Machine-learning estimates, not calculations

* wurtzite GaN [P63mc, hexagonal], Li_i-Sn_Ga: ML-estimated HSE06 binding energy of the complex (positive means attraction) for (Sn_Ga–Li_i)^0 from Sn_Ga^+ + Li_i^+ + 2 e⁻ -0.13 eV
* diamond-cubic Si, Mn–vacancy pair moving on the Si sublattice, q=+2: ML-predicted r2SCAN migration barrier 1.58 eV
* ferroelectric orthorhombic HfO2, Mg_Hf-Lu_Hf: surrogate HSE06 (remark: shallow levels aren't counted) (-/3-) thermodynamic transition level above the valence band edge 1.57 eV
* α-quartz SiO2 [P3221, trigonal], Li_i-As_Si: ML-predicted HSE06 binding energy of the complex (positive means attraction) for (As_Si–Li_i)^2- from As_Si^- + Li_i^- 0.74 eV
* wurtzite AlN [P63mc, hexagonal], Ca_Al-As_N: ML-predicted HSE06 binding energy of the complex (positive means attraction) for neutral pair from neutral constituents 1.04 eV
* beta-Si3N4, H_i-Sc_Si: estimated HSE06 binding energy of the complex (positive means attraction) for (Sc_Si–H_i)^0 from Sc_Si^- + H_i^+ 1.23 eV
* β-Ga2O3, Cu–vacancy pair moving on the Ga sublattice, q=-5: estimated r2SCAN migration barrier 1.83 eV
* bixbyite In2O3 [Ia-3], Nb on In's site next to Sr on In's site: ML-estimated HSE06 (remark: shallow levels aren't counted) (2+/+) thermodynamic transition level above the valence band edge 0.06 eV
* wurtzite ZnO [P63mc, hexagonal], Mo_Zn-Mn_Zn: ML-estimated HSE06 binding energy of the complex (positive means attraction) for E_F at the VBM -1.24 eV
* ZrO2 [P42/nmc], Sb migration by the interstitial mechanism, tetragonal, charge +3: ML-estimated HSE06 migration barrier 1.83 eV
* α-Al2O3 [R-3c, rhombohedral], Sn_Al-Cl_O: estimated HSE06 binding energy of the complex (positive means attraction) for (Cl_O–Sn_Al)^2+ from Cl_O^+ + Sn_Al^+ -0.41 eV
* zircon-type ZrSiO4, Sc_Zr-F_O: surrogate HSE06 binding energy of the complex (positive means attraction) for neutral pair from neutral constituents 5.91 eV
* rutile SnO2, S_i diffusion, q=0: ML-predicted r2SCAN migration barrier 0.75 eV
* 4H-SiC [P63mc, hexagonal], Zn_C-Cr_C: ML-predicted HSE06 binding energy of the complex (positive means attraction) for (Cr_C–Zn_C)^0 from Cr_C^+ + Zn_C^- 1.73 eV